Approximate values from a learned model for real and hypothetical materials (not calculations).

## Nb (110) contact to ML GaS
ML-r2SCAN+rVV10 with HSE06 band edges results
remark: this method failed a lab check
electron barrier: 1.51 eV

## TiSe2 contact to ML HfSe2
ML-r2SCAN+rVV10 with HSE06 band edges results
remark: this method failed a lab check
electron barrier: 0.66 eV

## monolayer MoS2 on 1T-TaS2
ML-r2SCAN+rVV10 with HSE06 band edges results
remark: this method failed a lab check
electron barrier: 1.06 eV

## In (001) contact to ML HfS2
ML-r2SCAN+rVV10 with HSE06 band edges results
remark: this method failed a lab check
electron barrier: 0.27 eV